Output of a DFT surrogate for real and hypothetical materials.

[ML-r2SCAN] Ag2Au (space group Cmcm), (010)-oriented surface: workfunction = 4.58 eV